Task: estimate the ML-r²SCAN+D3 result for a-Ga0.49Sb0.16Se0.35 (remark: a learned potential made the glass).
Answer: formation energy E_f -0.38 eV per atom

Q: What does ML-r²SCAN give for a-Si0.52Sc0.3La0.18O1.76 (remark: a learned potential made the glass)?
A: The formation energy E_f is -3.30 eV per atom.

Task: estimate the ML-r²SCAN result for a-Si0.59Al0.22Mg0.19O1.7 (remark: a learned potential made the glass).
Answer: formation energy E_f -2.96 eV per atom

Task: estimate the ML-r²SCAN result for amorphous Si₁₆.₂Mg₁₄.₃Sc₉.₁O₆₀.₄ (remark: a learned potential made the glass).
Answer: formation energy E_f -3.11 eV per atom

Task: estimate the ML-r²SCAN result for amorphous Al58Si42 oxide (remark: a learned potential made the glass).
Answer: formation energy E_f -3.02 eV per atom

Q: What does ML-r²SCAN give for amorphous Te47La44Y9 oxide (remark: a learned potential made the glass)?
A: The formation energy E_f is -2.46 eV per atom.

Q: What does ML-r²SCAN give for amorphous Sb89Sc11 oxide (remark: a learned potential made the glass)?
A: The formation energy E_f is -1.92 eV per atom.

Task: estimate the ML-r²SCAN result for a-SiScOxNy (Si:Sc = 87:13, O:N = 68:32) (remark: a learned potential made the glass).
Answer: formation energy E_f -2.32 eV per atom

Q: What does ML-r²SCAN+D3 give for amorphous Si30Se54Te16 (remark: a learned potential made the glass)?
A: The formation energy E_f is -0.29 eV per atom.

Task: estimate the ML-r²SCAN result for amorphous Si81Ba16Ta3 oxide (remark: a learned potential made the glass).
Answer: formation energy E_f -2.98 eV per atom

Q: What does ML-r²SCAN+D3 give for a-In0.07As0.12Te0.81 (remark: a learned potential made the glass)?
A: The formation energy E_f is 0.05 eV per atom.

Q: What does ML-r²SCAN+D3 give for amorphous As18Ge8Se65Te9 (remark: a learned potential made the glass)?
A: The formation energy E_f is -0.03 eV per atom.

Task: estimate the ML-r²SCAN+D3 result for a-Ge0.19Sb0.16Te0.21Se0.44 (remark: a learned potential made the glass).
Answer: formation energy E_f -0.12 eV per atom

Task: estimate the ML-r²SCAN result for amorphous Al43Si40Sr11Ti6 oxide (remark: a learned potential made the glass).
Answer: formation energy E_f -3.08 eV per atom

Q: What does ML-r²SCAN+D3 give for a-Ge0.25As0.24S0.51 (remark: a learned potential made the glass)?
A: The formation energy E_f is -0.15 eV per atom.

Q: What does ML-r²SCAN give for a-SiTaOxNy (Si:Ta = 53:47, O:N = 89:11) (remark: a learned potential made the glass)?
A: The formation energy E_f is -2.68 eV per atom.

Task: estimate the ML-r²SCAN result for a-SiAlTaScOxNy (Si:Al:Ta:Sc = 50:31:10:9, O:N = 94:6) (remark: a learned potential made the glass).
Answer: formation energy E_f -2.90 eV per atom

Q: What does ML-r²SCAN+D3 give for a-Al0.1Ge0.34As0.09Se0.47 (remark: a learned potential made the glass)?
A: The formation energy E_f is -0.25 eV per atom.

Q: What does ML-r²SCAN give for amorphous Si47Ti32Mg21 oxide (remark: a learned potential made the glass)?
A: The formation energy E_f is -2.96 eV per atom.

Q: What does ML-r²SCAN give for a-Mg0.44Al0.39Ta0.17O1.45 (remark: a learned potential made the glass)?
A: The formation energy E_f is -3.00 eV per atom.

Task: estimate the ML-r²SCAN result for a-Al0.54Sc0.24Si0.22O1.61 (remark: a learned potential made the glass).
Answer: formation energy E_f -3.21 eV per atom

Task: estimate the ML-r²SCAN result for a-SiAlOxNy (Si:Al = 56:44, O:N = 83:17) (remark: a learned potential made the glass).
Answer: formation energy E_f -2.62 eV per atom

Q: What does ML-r²SCAN+D3 give for a-Ge0.05As0.2Sb0.08Te0.67 (remark: a learned potential made the glass)?
A: The formation energy E_f is 0.09 eV per atom.

Q: What does ML-r²SCAN+D3 give for amorphous Ge24S76 (remark: a learned potential made the glass)?
A: The formation energy E_f is -0.18 eV per atom.